Surrogate-model predictions

With ML-predicted hybrid DFT (HSE06), we obtain for As on N's site next to Cl on N's site in wurtzite GaN (P63mc) an E$_{bind}$ (As$_{\mathrm{N}}$ (q = 0) + Cl$_{\mathrm{N}}$ (q = 0) ⇌ (As$_{\mathrm{N}}$-Cl$_{\mathrm{N}}$) (q = 0), positive means attraction) of 0.15 eV.
Calculations on the Hf$_{\mathrm{Ga}}$-N$_{\mathrm{As}}$ complex in zinc-blende gallium monoarsenide (F$\bar{4}$3m) with ML-hybrid DFT (HSE06) (remark: shallow levels aren't counted) yield a charge-state transition level (0/-1) under the CBM of 0.13 eV.
With ML-predicted hybrid DFT (HSE06), we obtain for the Ge$_{\mathrm{C}}$-Sb$_{\mathrm{C}}$ complex in diamond (carbon) an E$_{bind}$ (E$_{F}$ = E$_{v}$ + E$_{g}$/2, positive means attraction) of -2.87 eV.
With surrogate hybrid DFT (HSE06), we obtain for N migration by the interstitial mechanism in HfO2 (P21/c) (monoclinic, charge +3) a migration barrier of 1.9 eV.
With ML-estimated hybrid DFT (HSE06), we obtain for Cu on Sn's site next to In on Sn's site in alpha-SnO (P4/nmm) (remark: shallow levels aren't counted) a charge-state transition level (0/-1) referenced to the VBM of 0.34 eV.
With estimated hybrid DFT (HSE06), we obtain for the Se$_{\mathrm{Si}}$-Va$_{\mathrm{C}}$ complex in 4H-carborundum an E$_{bind}$ (Se$_{\mathrm{Si}}$ (q = +1) + Va$_{\mathrm{C}}$ (q = 0) ⇌ (Se$_{\mathrm{Si}}$-Va$_{\mathrm{C}}$) (q = +1), positive means attraction) of 3.11 eV.
With estimated hybrid DFT (HSE06), we obtain for the As$_{\mathrm{Al}}$-F$_{\mathrm{i}}$ complex in alpha-aluminum(III) oxide an E$_{bind}$ (As$_{\mathrm{Al}}$ (q = +2) + F$_{\mathrm{i}}$ (q = 0) ⇌ (As$_{\mathrm{Al}}$-F$_{\mathrm{i}}$) (q = +2), positive means attraction) of 0.08 eV.
With estimated hybrid DFT (HSE06), we obtain for the As$_{\mathrm{Si}}$-K$_{\mathrm{i}}$ complex in α-quartz silicon(IV) oxide an E$_{bind}$ (As$_{\mathrm{Si}}$ (q = +1) + K$_{\mathrm{i}}$ (q = +1) ⇌ (As$_{\mathrm{Si}}$-K$_{\mathrm{i}}$) (q = +2), positive means attraction) of -1.13 eV.
Calculations on the Li$_{\mathrm{i}}$-Li$_{\mathrm{i}}$ complex in monoclinic gallium sesquioxide with ML-hybrid DFT (HSE06) yield an E$_{bind}$ (E$_{F}$ = E$_{v}$ + E$_{g}$/2, positive means attraction) of -0.19 eV.
Calculations on Sr substituting for Al adjacent to the vanadium interstitial in 2H-aluminium nitride with ML-estimated hybrid DFT (HSE06) yield an E$_{bind}$ (n-type limit, E$_{F}$ = E$_{c}$, positive means attraction) of 0.34 eV.
Calculations on I on O's site next to interstitial Cu in rutile GeO2 (P42/mnm) with estimated hybrid DFT (HSE06) yield an E$_{bind}$ (I$_{\mathrm{O}}$ (q = +1) + Cu$_{\mathrm{i}}$ (q = +2) ⇌ (I$_{\mathrm{O}}$-Cu$_{\mathrm{i}}$) (q = +3), positive means attraction) of -0.5 eV.
Calculations on the Te$_{\mathrm{O}}$-Va$_{\mathrm{O}}$ complex in bixbyite diindium trioxide with ML-estimated hybrid DFT (HSE06) yield an E$_{bind}$ (n-type limit, E$_{F}$ = E$_{c}$, positive means attraction) of 0.8 eV.
With ML-estimated hybrid DFT (HSE06), we obtain for C on N's site next to Lu on Si's site in beta-Si3N4 (P63/m) (remark: shallow levels aren't counted) a charge-state transition level (0/-1) referenced to the VBM of 2.2 eV.
With ML-estimated hybrid DFT (HSE06), we obtain for the Al$_{\mathrm{Zr}}$-C$_{\mathrm{O}}$ complex in zircon-type ZrSiO$_{4}$ an E$_{bind}$ (Al$_{\mathrm{Zr}}$ (q = -1) + C$_{\mathrm{O}}$ (q = +4) ⇌ (Al$_{\mathrm{Zr}}$-C$_{\mathrm{O}}$) (q = +3), positive means attraction) of 3.32 eV.
With ML-estimated hybrid DFT (HSE06), we obtain for the F$_{\mathrm{O}}$-Zn$_{\mathrm{Hf}}$ complex in ordered Hf$_{0.5}$Zr$_{0.5}$O$_{2}$ (Pc) (ordered alloy structure) (remark: shallow levels aren't counted) a charge-state transition level (+1/0) under the CBM of 4.64 eV.
Calculations on the Ca$_{\mathrm{La}}$-S$_{\mathrm{O}}$ complex in hexagonal lanthanum sesquioxide with ML-hybrid DFT (HSE06) (remark: shallow levels aren't counted) yield a charge-state transition level (+1/-1) referenced to the VBM of 2.25 eV.
With surrogate hybrid DFT (HSE06), we obtain for the Cl$_{\mathrm{O}}$-C$_{\mathrm{i}}$ complex in m-zirconium(IV) oxide an E$_{bind}$ (Cl$_{\mathrm{O}}$ (q = +1) + C$_{\mathrm{i}}$ (q = +1) ⇌ (Cl$_{\mathrm{O}}$-C$_{\mathrm{i}}$) (q = +2), positive means attraction) of -0.06 eV.
Calculations on Be on Zn's site next to Se on O's site in InGaZnO4 (P2/m) (an ordered alloy) with surrogate hybrid DFT (HSE06) (remark: shallow levels aren't counted) yield a charge-state transition level (+1/0) referenced to the VBM of 1.07 eV.
Calculations on the Cl interstitial adjacent to the vanadium interstitial in diamond cubic elemental silicon with ML-estimated hybrid DFT (HSE06) yield an E$_{bind}$ (Cl$_{\mathrm{i}}$ (q = +1) + vanadium$_{\mathrm{i}}$ (q = 0) ⇌ (Cl$_{\mathrm{i}}$-vanadium$_{\mathrm{i}}$) (q = +1), positive means attraction) of 1.07 eV.
Calculations on migration of the Zr interstitial in bulk 2H-tungsten(IV) sulfide (neutral) with ML-estimated DFT (r2SCAN) yield a migration barrier of 1.55 eV.